crystal, symmetry, system, functional, remark, result
ZnMgAg2Sn2, P-3m1, -, ML-r2SCAN, -, enthalpy of formation 0.02 eV atom⁻¹
R-3m Bi2Te2S(0001)/P21/c tricalcium tungstate (010) heterojunction, -, -, ML-r²SCAN+rVV10 with HSE06 band edges, -, valence-band offset (Bi2Te2S minus Ca3WO6) 2.14 eV
amorphous La88Hf12 oxynitride with 42% N, -, -, ML-r²SCAN with HSE06's shift, a learned potential made the glass; this method failed a lab check, estimated E_Tauc 2.82 eV
P63/mmc Ti3Al(0001) on P63/mmc WSe2(0001), -, -, ML-r²SCAN+rVV10 with HSE06 band edges, this method failed a lab check, E_c − E_F at the interface 0.56 eV
O8 P2 Zn3(11-2) surface, P21/c, -, ML-r2SCAN, -, specific surface energy 0.62 J/m²
P4/mmm FePt(100) on P43212 ZnP2(001), -, -, ML-r²SCAN+rVV10 with HSE06 band edges, this method failed a lab check, E_c − E_F at the interface 0.91 eV
CsNaTl2Se4, P21, -, ML-HSEsol, -, estimated electronic band gap 1.70 eV
RbK2In3F12, R-3m, F on In's site, ML-DD-RSH-CAM, further charges may be stable, charge-state transition level (+/0) referenced to the VBM 3.80 eV
Ni2 Ru1 Ti3, P4/mmm, -, ML-r2SCAN, -, enthalpy of formation -0.50 eV atom⁻¹
As1 Cl6 Pb1 Rb1, P312, -, ML-r²SCAN+rVV10, -, enthalpy of formation -1.32 eV atom⁻¹
titanium disulfide/1L zirconium diselenide junction, -, -, ML-r²SCAN+rVV10, -, unrelaxed separation energy per unit area 0.24 J/m²
PrInCu3, P-42m, -, ML-r2SCAN, -, bulk elastic modulus 89 GPa
Si0.64K0.2La0.16O1.62 glass, -, -, ML-r²SCAN with HSE06's shift, a learned potential made the glass; this method failed a lab check, estimated E_Tauc 6.38 eV
GeSeBr2, Pnna, -, ML-HSE06, -, ε_inf 3.89
Sb1 Ti2(101) surface, Immm, -, ML-RPBE, -, N adsorption energy (RPBE) -2.57 eV
Rb3SeF7, P4/mbm, -, ML-r2SCAN, -, effective mass of electrons 4.4 mₑ
"LaIn0.5Sc0.5O3/Pb0.5Ba0.5ZrO3 interface, coherently strained to (001)-oriented KNbO3", -, -, an ML model of a dielectric-dependent hybrid+SOC, this method failed a lab check, conduction-band offset (Ba0.5Pb0.5ZrO3 minus LaSc0.5In0.5O3) -1.90 eV
Ag1 S3 Sc1 Sr1, Cmcm, -, ML-r²SCAN+rVV10, -, estimated electronic band gap 1.52 eV
Cu1 Sb2 Si1(01-18) surface, R3m, -, "ML-BEEF-vdW, on RPBE's structures", -, adsorption energy ΔE_ads of CH3 calculated with the BEEF-vdW functional 0.42 eV
AlGaN2(0001) covered by Nb3In, -, -, ML-r2SCAN, -, interfacial energy per unit area (γ_int) 0.34 J/m²
Hf3 In2 Se12 Zn1 Zr1, P-1, at T = 300 K, ML-r2SCAN, -, lattice thermal conductivity κ_pure of isotopically pure material 1.70 W m⁻¹ K⁻¹
Au3 Rb3 Sb2, R-3m, -, ML-HSE06, -, estimated electronic band gap 1.64 eV
"Pnma tin selenide (100)/P-4m2 Ga2AsP(100) [zincblende (110)] heterojunction, fit 2", -, -, ML-r²SCAN+rVV10 with HSE06 band edges, -, valence-band offset (SnSe minus Ga2AsP) 0.00 eV
Ti5VSi5, Fm-3m, -, ML-r2SCAN, -, shear elastic modulus 105 GPa